Neural-network predictions for possibly hypothetical materials (not calculations):

[ML-r2SCAN with HSE06 band edges] CaYCuO3 (Pbcm, No. 57), Sc atom occupying an Y lattice site, in the growth that favours it most (remark: further charges may be stable): formation energy ΔEf with the Fermi level at the center of the bandgap = 0.5 eV
[ML-r2SCAN with HSE06 band edges] double perovskite La2MgTiO6, Lu atom occupying a Ti lattice site, in the growth that favours it most (remark: further charges may be stable): formation energy ΔEf with the Fermi level at the center of the bandgap = 0.2 eV
[ML-r2SCAN+rVV10 with HSE06 band edges] MgHg2Se3 (Cc, No. 9), Se-on-Hg antisite defect, in the growth that favours it most (remark: further charges may be stable): formation energy ΔEf with the Fermi level at the center of the bandgap = 1.4 eV
[ML-r2SCAN+rVV10 with HSE06 band edges] GaP (P6_3mc, No. 186), Ca atom occupying a Ga lattice site, in the growth that favours it most (remark: further charges may be stable): formation energy ΔEf with the Fermi level at the center of the bandgap = 2.0 eV
[ML-r2SCAN with HSE06 band edges] CaNiO2 (Pna2_1, No. 33), interstitial Ca, in the growth that favours it most (remark: further charges may be stable): formation energy ΔEf with the Fermi level at the center of the bandgap = 4.0 eV
[ML-r2SCAN with HSE06 band edges] CdZn2S3 (Cc), S vacancy, in the growth that favours it most (remark: further charges may be stable): formation energy ΔEf with the Fermi level at the center of the bandgap = 1.7 eV
[ML-r2SCAN with HSE06 band edges] Sr2TiO3F2 (P4/nmm, No. 129), Cr atom occupying a Ti lattice site, in the growth that favours it most (remark: further charges may be stable): formation energy ΔEf with the Fermi level at the center of the bandgap = 0.1 eV
[an ML model of the study of a defect (r2SCAN, against HSE06's band edges, with one trapped carrier's self-interaction removed)] MgBeSi2P4 (I-4), N on P's site (remark: further charges may be stable): defect formation energy E_f (EF at midgap, most favorable chemical potentials) = 1.7 eV
[an ML model of the study of a defect (r2SCAN+rVV10, against HSE06's band edges)] Bi2SnS4 (P2/c, No. 13), C interstitial (remark: further charges may be stable): defect formation energy E_f (EF at midgap, most favorable chemical potentials) = 2.4 eV
[ML-r2SCAN with HSE06 band edges] BaCu2O2 (I4_1/amd, No. 141), Ca atom occupying a Ba lattice site, in the growth that favours it most (remark: further charges may be stable): formation energy ΔEf with the Fermi level at the center of the bandgap = 0.6 eV
[ML-r2SCAN+rVV10 with HSE06 band edges] BaSnS2 (Pmc21), Sn on S's site, in the growth that favours it most (remark: further charges may be stable): formation energy ΔEf with the Fermi level at the center of the bandgap = 2.0 eV
[ML-r2SCAN with HSE06 band edges] ZnGa2SnAs4 (I-42m), interstitial Li, in the growth that favours it most (remark: further charges may be stable): formation energy ΔEf with the Fermi level at the center of the bandgap = 0.5 eV